compound; symmetry; theory; remark; estimated E_gap [eV]
Ca2(SO4)S; Pbcm; ML-HSE06; -; 4.4
BiScN2; R-3; an ML model of an optimally tuned hybrid with spin-orbit coupling; -; 1.2
TeCoNiP2; I-4m2; ML-HSE06; -; 0.0
Rb6Mn3Se2Br7F12; Cm; ML-HSE06; -; 1.5
KLaPo2; R-3m; ML-HSE06; -; 1.9
Ho4ZnCdS8; P2; ML-DD-RSH-CAM; 4f levels left out; 3.2
RhPS3; R-3; ML-HSE06; -; 2.0
Hf2Ga3Te18Ir4; P2/c; ML-HSE06; -; 0.0
Nb2Ni6Sn3P3; Pbam; ML-HSE06; -; 0.0
Mg8HgZn3Te12; P1; ML-DD-r2SCANH with spin-orbit coupling; -; 2.8
Rb24Mg3BeBr32; Pm-3m; ML-HSEsol; -; 4.8
Y6SnTe5; C2/m; ML-HSE06; -; 0.0
Ag2GeTe3; Cc; ML-HSE06; -; 0.5
Sm3BiO6; Cmcm; ML-HSE06; 4f levels left out; 3.6
Sr2CaLa2Ce3O12; Amm2; ML-HSE06; -; 4.2
ScNb4Zn4F28; I4/mmm; ML-HSE06; -; 1.5
ordered SnSe0.0625S1.9375; R3m; ML-HSE06; -; 1.8
MgLaO2I; Cmcm; ML-HSE06; -; 4.6
AuSb; P6_3/mmc; ML-HSE06; -; 0.0
CsKTa3TlB2O12; Pmn2_1; ML-HSE06+D3; -; 3.7
C13H16IPOS; P-1; ML-HSE06; -; 4.0
NaMnCl5; C2/c; ML-HSE06; -; 1.0
Sn2TaF9; P2_13; ML-HSE06; -; 5.4
YBiS3; P2; ML-HSE06; -; 2.2
LaBiZnO4; Pc; ML-HSE06; -; 3.4
C16Br19NO2S; P-1; ML-HSE06; -; 3.3
Nb4Ga2Fe6AsSe; Pm; ML-HSE06; -; 0.0
Ag2PdF5; Immm; ML-HSE06; -; 1.8
La3Fe2NiPo3O18; I-42m; ML-HSE06; -; 1.1
Sr3WO5Cl2; Cmcm; ML-HSE06; -; 5.2
LaBiPt2O7; Imma; ML-HSE06; -; 1.8
Cs4Ag3F10; I4/mmm; ML-HSE06; -; 0.0